Machine-learning estimates (not simulated directly)

| crystal | symmetry | method | hole effective mass [mₑ] |
|---|---|---|---|
| KYb(N2O4)2·4H2O | C2/c | ML-r2SCAN+rVV10 | 21.8 |